| compound | symmetry | case | functional | remark | result |
|---|---|---|---|---|---|
| IY | R-3m | - | ML-r²SCAN | - | shear modulus 9.4 GPa |
| Al3B8V | P6/mmm | vanadium diffusion via vacancies, path: the easiest | ML-r2SCAN on a learned potential's paths | - | migration barrier 3.46 eV |
| BeF5K3 | I4/mcm | - | ML-r²SCAN | - | electronic permittivity 1.93 |
| amorphous W17.3P6.2Al3.5O72.9 | - | - | ML-r2SCAN+rVV10 | a learned potential made the glass | density 4.54 g/cm³ |
| Zn2MnSe3 | Cc | - | ML-r2SCAN+rVV10 | - | formation energy -0.86 eV/atom |
| Cr4Mn3(101) surface | I4/mmm | - | ML-r²SCAN | - | surface energy 2.13 J/m2 |
| tetragonal Nb5Si3(101) with an orthorhombic ZnGeN2(010) overlayer | - | - | ML-r2SCAN+rVV10 | this method failed a lab check | work of separation 3.13 J/m² |
| O32PtZr15 | Fmmm | - | ML-r²SCAN | - | formation energy -3.50 eV/atom |
| Zn2TeS | Pca21 | S on Zn's site | ML-HSE06 | further charges may be stable | transition level above valence band (0/-1) 1.30 eV |
| LaRu2 contact on ZnO(10-10) | - | - | ML-r2SCAN with HSE06 band edges | this method failed a lab check | electron barrier -0.28 eV |
| Fm-3m LaP(100) on I-42d CuInS2(110) | - | - | ML-r2SCAN+rVV10 with HSE06 band edges | - | valence offset (film less substrate) 0.57 eV |
| interface of Ca0.5Pb0.5SnO3 with SrHf0.25Sn0.75O3, (001) orientation, at the in-plane lattice constant of Ba0.5Pb0.5TiO3 | - | - | an ML model of a dielectric-dependent hybrid+SOC | this method failed a lab check | hole barrier from the first layer into the second 1.40 eV |
| Ba4Sb4Se17Sr3Te2 | P63 | - | ML-r2SCAN+rVV10 | - | mean electron effective mass 0.77 m_e |
| monolayer WSi2N4 on TiC(100) | - | - | ML-r2SCAN+rVV10 | - | unrelaxed work of separation 0.40 J/m² |
| Mg5IrPt5Zn | Imm2 | (130) surface | ML-r²SCAN | - | work function 4.23 eV |
| In5NaS2Te6 | F-43m | - | ML-r²SCAN | - | electronic permittivity by r2SCAN 8.3 |